Predictions of a model fitted to DFT

We ran ML-r2SCAN+rVV10 with HSE06 band edges on the monolayer GeS/Ir(100) interface (remark: this method failed a lab check) and found that its n-type Schottky barrier height is 0.86 eV.